Surrogate-model predictions

monoclinic hafnium(IV) oxide [P2₁/c], pair made of Si replacing O and interstitial F; ML-predicted hybrid DFT (HSE06); binding energy (positive if they attract) (Si_O(+2) + F_i(-1) → Si_O–F_i(+1)): 2.27 eV
3C-carborundum [F-43m], pair made of Fe replacing C and O replacing C; ML-predicted hybrid DFT (HSE06); binding energy (positive if they attract) (Fermi level at mid-gap): 0.41 eV